Estimated by a model fitted to DFT

We ran surrogate hybrid DFT (HSE06) on a complex of the Ni interstitial and As-site F in zinc-blende gallium arsenide and found that its binding energy (positive if they attract) (F_As(+2) + Ni_i(0) → F_As–Ni_i(+2)) is 0.49 eV.
We ran estimated hybrid DFT (HSE06) on a complex of the K interstitial and O-site As in alpha-quartz silica [No. 154] and found that its binding energy (positive if they attract) (between neutral defects) is 5.05 eV.
When a complex of the Mn interstitial and Sn-site Ag in α-tin monoxide [No. 129] is calculated with ML-hybrid DFT (HSE06), the binding energy (positive if they attract) (Ag_Sn(-1) + Mn_i(+2) → Ag_Sn–Mn_i(+1)) is 0.95 eV.
We ran ML-predicted hybrid DFT (HSE06) on a complex of Si-site Co and C-site As in 4H-silicon carbide [No. 186] and found that its binding energy (positive if they attract) (Fermi level at mid-gap) is 1.1 eV.
We ran estimated hybrid DFT (HSE06) on a complex of the Co interstitial and a missing N atom in h-boron nitride [No. 194] and found that its binding energy (positive if they attract) (v_N(-1) + Co_i(0) → v_N–Co_i(-1)) is 3.16 eV.
We ran surrogate hybrid DFT (HSE06) on S on Ge's site next to interstitial C in diamond-cubic Ge [Fd-3m] and found that its binding energy (positive if they attract) (Fermi level at mid-gap) is 2.07 eV.
We ran ML-estimated hybrid DFT (HSE06) on a complex of Zr-site Ta and Zr-site Ba in monoclinic zirconia [No. 14] and found that its binding energy (positive if they attract) (Ba_Zr(-2) + Ta_Zr(+1) → Ba_Zr–Ta_Zr(-1)) is 0.54 eV.
We ran estimated hybrid DFT (HSE06) on a complex of the Li interstitial and Ga-site Na in 3C-gallium phosphide and found that its binding energy (positive if they attract) (Na_Ga(-1) + Li_i(+1) → Na_Ga–Li_i(0)) is 0.71 eV.
We ran estimated hybrid DFT (HSE06) on a complex of a missing O atom and Ga-site Nb in monoclinic gallium oxide and found that its binding energy (positive if they attract) (Nb_Ga(+2) + v_O(+2) → Nb_Ga–v_O(+4)) is -1.27 eV.
When Ni on Al's site next to S on N's site in wurtzite AlN [P63mc] is calculated with ML-predicted hybrid DFT (HSE06), the binding energy (positive if they attract) (Ni_Al(-2) + S_N(0) → Ni_Al–S_N(-2)) is 1.7 eV.
When a complex of Ga-site Ta and Ga-site Sn in hexagonal gallium nitride is calculated with ML-predicted hybrid DFT (HSE06), the binding energy (positive if they attract) (Sn_Ga(+1) + Ta_Ga(0) → Sn_Ga–Ta_Ga(+1)) is 0.15 eV.
We ran ML-estimated hybrid DFT (HSE06) on a complex of the Cr interstitial and Hf-site K in polar orthorhombic hafnium oxide [No. 29] and found that its binding energy (positive if they attract) (K_Hf(-3) + Cr_i(+1) → K_Hf–Cr_i(-2)) is 1.14 eV.